ML estimates for materials that may not exist (not simulated directly)

When a CdGe2MgSe4(102) slab in I-42m (from the bulk band edges) is calculated with ML-r2SCAN+rVV10, the valence band maximum below the vacuum level is 5.08 eV.
We ran ML-r2SCAN+rVV10 on amorphous Bi62Ba19Si13Ga6 oxide (remark: a learned potential made the glass) and found that its formation energy is -1.90 eV per atom.
We ran ML-r2SCAN+rVV10 on Br12Cs4HfZr in P-43m and found that its average electron effective mass is 3.1 m0.
We ran ML-r2SCAN+U on Fe2Ga9O18Sc in Pnma and found that its average electron effective mass is 21.6 m0.
When Cu2Mg3Y4 in C2/m is calculated with ML-PBEsol, the intrinsic resistivity at 300 K is 80 uOhm cm.
We ran ML-r2SCAN+rVV10 with HSE06 band edges on the δ-NbN(100)/cubic BaSnO3(110) contact, fit 4 (remark: this method failed a lab check) and found that its n-SBH is -0.57 eV.
We ran ML-HSE06 on Ba3CuNb2O9 in C2/m and found that its ion-clamped dielectric constant is 4.58.
We ran ML-HSE06 on BeHfLi2O4 in P3 and found that its predicted energy band gap is 6.29 eV.